Properties predicted by machine learning for materials that may not exist (not first-principles results):

hexagonal Pt3Fe6C in P6_3/mcm, (10-11) face by ML-RPBE => RPBE adsorption energy of C 2.02 eV
Zn4SeS3 in R3m, (11-20) surface by an ML model of the study of adsorption in HSE06+D4 (starting from r2SCAN's structures) => E_ads(Cl) from HSE06+D4 0.63 eV
Mg2Ir5ZnCo2 in P4/mbm, (100) surface by an ML model of the study of adsorption in HSE06+D4 (starting from r2SCAN's structures) => E_ads(O) from HSE06+D4 -0.47 eV
hexagonal FeNbSi2 in P6_3/mmc, (11-22) face by ML-RPBE => RPBE adsorption energy of O -1.17 eV
Ti2AlN in P63/mmc, (10-10) surface by ML-RPBE => RPBE adsorption energy of H -0.65 eV
orthorhombic Sc6Y3Si2Te6As in Immm, (010) face by an ML model of the study of adsorption in HSE06 (starting from r2SCAN's structures) => adsorption energy E_ads of CO calculated with the HSE06 hybrid functional -0.93 eV
orthorhombic Ga2TiZrHf2 in P2_12_12_1, (001) face by ML-r²SCAN => F adsorption energy (r2SCAN) -3.03 eV
orthorhombic Ga2Ru3MnMoTi in Cmme, (110) face by an ML model of the study of adsorption in HSE06+D4 (starting from r2SCAN+rVV10's structures) => E_ads(O) from HSE06+D4 -1.26 eV
rhombohedral MnSi2Te4 in R-3m, (10-17) face by ML-RPBE => RPBE adsorption energy of H 0.07 eV
tetragonal AlRh5 in I4/m, (110) face by ML-RPBE => E_ads of CO (RPBE) -1.78 eV
hexagonal Ga2Ni4Ti3 in P-62m, (11-20) face by an ML model of the study of adsorption in HSE06+D4 (starting from r2SCAN's structures) => adsorption energy E_ads of OH calculated using HSE06 with the D4 dispersion correction -2.07 eV
Y7Se10 in Cc, (100) surface by ML-BEEF-vdW, on RPBE's structures => H adsorption energy (BEEF-vdW) -0.47 eV
cubic InB23 in Pm-3n, (111) face by ML-RPBE => RPBE adsorption energy of N -1.06 eV
Zr13Pd3 in P4/mmm, (110) surface by ML-RPBE => E_ads of CH3 (RPBE) -0.10 eV
hexagonal Y3InN2 in P6_3/mmc, (10-10) face by ML-RPBE => RPBE adsorption energy of H -0.60 eV
orthorhombic Ru2IrMoSn2NiMn in Pmmn, (001) face by ML-RPBE => RPBE adsorption energy of H -0.44 eV